Estimates, from a fitted model

The ML-estimated total thermal conductivity of Bi4Se3O12 is of order 1.1 W m⁻¹ K⁻¹.
The ML-estimated total thermal conductivity of Na8 S6 Si1 (Pna2₁) is of order 6.5 W m⁻¹ K⁻¹.
The ML-estimated total thermal conductivity of LaTeH is of order 3.1 W m⁻¹ K⁻¹.
The ML-estimated total thermal conductivity of Pt1 Sb1 Tm1 is of order 3.1 W m⁻¹ K⁻¹.